At the ML-r²SCAN level, Mg2Y on a Si(110) substrate shows an interface energy of -0.22 J/m2. At the ML-r²SCAN level, VP on GaAs(110) shows an interface energy of 1.55 J/m2.